At the ML-r2SCAN+rVV10 shifted to the HSE06 gap level, RbLaTeSe (space group R3m) shows a static index of refraction (electronic only) of 2.33.
At the ML-r2SCAN+rVV10 shifted to the HSE06 gap level, AgNaSe2Tl2 (space group Ibam) shows a static index of refraction (electronic only) of 3.08.
According to ML-r2SCAN+rVV10 shifted to the HSE06 gap, Br4Ru (space group P2/m) has a static index of refraction (electronic only) of 2.83.
At the ML-r2SCAN shifted to the HSE06 gap level, F6NaTlZr (space group P-31c) shows a static index of refraction (electronic only) of 1.513.